(110)-oriented O12Pd3SrTe4 surface in Im-3, cubic
functional: ML-r2SCAN
surface energy: 0.55 J/m²

intermetallic Ta2CoAu in P4/nmm, tetragonal, neutral Au vacancy defect (VAu), gold chemical potential at its upper limit
functional: ML-r2SCAN
defect formation energy: 1.49 eV

hexagonal lanthanum fluoride selenide (0001)/rhombohedral aluminum fluoride (01-12) heterointerface
functional: ML-r2SCAN+rVV10 with HSE06 band edges
valence offset (film less substrate): 6.06 eV

amorphous SiO2/HfO2 with an oxide layer of 75% Pa and 25% P
functional: ML-r2SCAN
remark: a learned potential made the glass; this method failed a lab check; the HfO2 is largely crystalline
threshold shift: -0.322 V

LiHCO3 in P21/c, (001) surface
functional: ML-r2SCAN+rVV10
ionization potential: 7.17 eV

Fm-3m HgF2(111) on P-3m1 CaZn2As2(0001)
functional: ML-r2SCAN+rVV10 with HSE06 band edges
valence offset (film less substrate): -2.58 eV

(301)-oriented Sb2Sr4Te surface in I-42d, tetragonal
functional: ML-r2SCAN
surface energy: 0.63 J/m²

Cu2Li2NTiZn2 in Cmc2_1, orthorhombic
functional: ML-r2SCAN
plasma frequency: 3.68 eV

RbW2O4F5 in I-42m
functional: ML-HSE06+D3
estimated band gap: 4.95 eV

Ti3GeO8 in C222, Al on Ti's site
functional: an ML model of the study of a defect (r2SCAN, against HSE06's band edges)
remark: further charges may be stable
defect's formation energy in mid-gap, under the growth that favours it: 0.58 eV

Na3NbSe4 in P-43m
functional: ML-r2SCAN
remark: without LO-TO splitting
top optical phonon: 304 cm⁻¹

scandium titanium oxide (ScTi15O32) in I-4m2, tetragonal
functional: ML-r2SCAN
estimated band gap: 0.00 eV

non-crystalline Ge21Sb22Se57
functional: ML-HSE06
remark: a learned potential made the glass
estimated gap without tail states: 1.91 eV

ErZn12 on a silicon (001) substrate
functional: ML-r2SCAN with HSE06 band edges
remark: this method failed a lab check; 4f levels left out
electron barrier: 0.34 eV

Rb7InFe6O2(PO4)8 in P1
functional: ML-HSE06
estimated band gap: 3.66 eV

MnCoGa in P63/mmc
functional: ML-r2SCAN
energy of formation: -0.21 eV per atom

intermetallic Y2CoOs3Ga4 in P4_2/mcm, tetragonal, neutral Y vacancy defect (VY), yttrium chemical potential at its upper limit
functional: ML-r2SCAN
defect formation energy: 4.35 eV

monolayer WS2 on As(0001)
functional: ML-r2SCAN+rVV10 with HSE06 band edges
remark: this method failed a lab check
electron barrier: 0.55 eV

radium zinc tungsten oxide (Ra2ZnWO6) in Amm2, orthorhombic, temperature: 300
functional: ML-r2SCAN
mean lattice thermal conductivity with one isotope of each element at 300 K by the Boltzmann equation in r2SCAN: 3.4 W/(m K)

Cu2GeMgNbO15P3 in P-1, triclinic
functional: ML-r2SCAN
hole mass: 12.5 m_e

CoP3Si in P6_3/mmc, hexagonal
functional: ML-rev-vdW-DF2
estimated band gap: 0.00 eV

AuFe3GeLa6N2 in C2/m, monoclinic, neutral Fe vacancy defect (VFe), iron chemical potential at its upper limit
functional: ML-r2SCAN
defect formation energy: 0.73 eV

YOF in R-3m, neutral F vacancy, F-rich
functional: ML-r2SCAN
defect formation energy: 6.73 eV

Cmc21 Ag5SbS4(110) on R-3m NaLuS2(0001), fit 2
functional: ML-r2SCAN+rVV10
remark: this method failed a lab check
work of separation: 0.50 J/m²

gadolinium palladium boride (GdPd4B) in P6/mmm, hexagonal
functional: ML-r2SCAN
estimated band gap: 0.00 eV

Mn in Pd at 600 K
functional: ML-r2SCAN
free energy of segregation to grain boundaries: -0.01 eV

scandium cadmium oxide (Sc2CdO) in R-3m, rhombohedral
functional: ML-r2SCAN
plasma energy in r2SCAN: 3.59 eV

As4Cd2GeSi in I-4, tetragonal, As-site Cr (CrAs)
functional: an ML model of the study of a defect (r2SCAN, against HSE06's band edges)
remark: further charges may be stable
defect's formation energy in mid-gap, under the growth that favours it: 1.92 eV

zircon-type AsHoO4, Ho-site Ra (RaHo)
functional: ML-r2SCAN with HSE06 band edges
remark: further charges may be stable; 4f levels left out
transition level above valence band (+1/0): 0.58 eV

In0.375Al0.1875Ga0.4375As/In0.5Al0.5As0.875Sb0.125 interface, strained to InP (001)
functional: ML-HSE06 + spin-orbit coupling
remark: this method failed a lab check
electron barrier from the first layer into the second: 0.26 eV

zinc strontium selenide (Zn3SrSe4) in P-43m, cubic
functional: ML-r2SCAN
static permittivity: 10.6

AuInGa in F-43m, (111) surface
functional: ML-r2SCAN
surface energy: 0.68 J/m²